Rough figures, taken from calculations and perturbed at random

At the approximate HSE06 level, substitutional S on the O site immediately neighbouring Li at an interstitial site in monoclinic HfO2 (remark: some electrons of S_O–Li_i(0) may be the host's own; a level of S_O–Li_i may be missing) shows a charge-neutral pair binding energy of 0.01 eV.